# ML estimates for real and hypothetical materials (not calculations)

ML-r2SCAN with hybrid band edges gives the a-Ge0.8Sc0.2O1.16N0.5/4H-SiC heterojunction (remark: a learned potential made the glass; this method failed a lab check) an electron barrier of -0.09 eV.
ML-r2SCAN+rVV10 with HSE06 band edges predicts that TiS2/ML PdSe2 (remark: this method failed a lab check) has an electron barrier of 1.77 eV.
ML-r2SCAN with HSE06 band edges gives the GaN (10-10)/BeAu interface (remark: this method failed a lab check) an electron barrier of 1.04 eV.
ML-r2SCAN+rVV10 gives Pb (100)/ML MoSSe (Se side down) a unrelaxed work of separation of 0.38 J/m².
ML-DFT (r2SCAN) gives Cs3ZnAg2C6 (No. 148) a shear modulus of 11.9 GPa.
ML-r2SCAN+rVV10 gives the (11-22) surface of Pd2Zn (P-3m1) a work function of 4.78 eV.
an ML model of the study of adsorption in HSE06+D4 (starting from r2SCAN+rVV10's structures) gives SnLa2S4(110) surface (No. 227) an adsorption energy of O by HSE06+D4 of 0.38 eV.
ML-DFT (r2SCAN) gives the (11-20) surface of Cs8Nb6PoIrRu5 (P3m1) a surface energy of 0.23 J/m².
ML-r2SCAN+rVV10 gives a dilute Zn solute in Sb (R-3m) a heat of solution from its element of 0.57 eV.
ML-DFT (r2SCAN) gives BaC (No. 12) a shear modulus of 7.2 GPa.
ML-r2SCAN+rVV10 gives the (10-10) surface of Sr5Bi2Te2Se6 (P-3m1) an ionization potential of 4.77 eV.
ML-r2SCAN+rVV10 gives a Cu2SnS3 (010)/cubic CdSe (110) junction (remark: this method failed a lab check) a work of separation of 0.63 J/m².
ML-hybrid DFT (HSE06) predicts that amorphous Ga55Sb45 (remark: a learned potential made the glass) has a predicted gap without tail states of 1.51 eV.
ML-hybrid DFT (HSE06) gives a N(i) center in KHf2N3 (No. 63) (remark: further charges may be stable) a transition level above valence band (0/-1) of 1.39 eV.
ML-r2SCAN+rVV10 predicts that amorphous Al55Zr31Sc14 oxynitride with 50% N (remark: a learned potential made the glass) has a density of 4.10 g/cm³.
ML-r2SCAN+rVV10 with HSE06 band edges predicts that Hf-ended orthorhombic perovskite-structured SrHfO3 (101) covered by Rh (001) has an electron barrier of 3.04 eV.